ML estimates.

Task: estimate the ML-DFT (r2SCAN) result for V₁₂Re₃Ru intermetallic [Pm3̄m].
Answer: plasma frequency 5.64 eV

Q: What does ML-DFT (r2SCAN) give for Sc₁₀Mn₆Zn₃Fe₁₁ intermetallic [Cm]?
A: The plasma frequency is 1.69 eV.

Q: What does ML-DFT (r2SCAN) give for the strontium zirconium palladium germanide SrZrPd₂Ge₂ [Amm2]?
A: The plasma frequency is 3.14 eV.

Task: estimate the ML-DFT (r2SCAN) result for Hf9Sc3Fe4Ni2 [P3].
Answer: plasma frequency 1.65 eV